Estimates, from a fitted model

Columns: ML-estimated energy gap [eV]; ML-estimated volume per atom [Å³]; ML-estimated hardness H [gigapascals]
SiSb0.7Bi0.3Te3: 0.43 32.0 1.11
SnI4C4O8 (space group P-421c): 2.77 22.4 1.97
Ag5Cs2HoTe6Zn: 1.44 30.8 1.27
TlSiS2: 2.64 25.0 1.03
VMgSbO5: 2.23 12.65 7.4
Nb2.2Ta0.8Cl8 (space group P-3m1): 0.92 23.5 2.60
Nd0.12Lu0.88VO4: 3.69 13.15 7.3
Cs0.85Rb0.15I: 5.81 47.9 0.201